Machine-learning estimates, not calculations

ML-predicted HSE predicts that vanadium in an interstitial position adjacent to a germanium substitutional in Si (remark: shallow levels aren't counted) has an E(+/2+) - E_VBM of 0.38 eV.
ML-predicted HSE predicts that lithium in an interstitial position adjacent to a bromine-on-oxygen substitution in theta-Al₂O₃ (remark: shallow levels aren't counted) has an E(0/2+) - E_VBM of 5.31 eV.
ML-HSE gives La on Hf's site next to interstitial N in monoclinic HfO2 (P21/c) (remark: shallow levels aren't counted) an E(0/+) - E_VBM of 2.13 eV.
estimated HSE gives a phosphorus-on-zirconium substitution adjacent to a gallium-on-zirconium substitution in baddeleyite (ZrO₂) (remark: shallow levels aren't counted) an E(2+/3+) - E_VBM of 0.14 eV.
estimated HSE gives Si on N's site next to interstitial F in wurtzite GaN (P63mc) (remark: shallow levels aren't counted) an E(5+/6+) - E_VBM of 0.04 eV.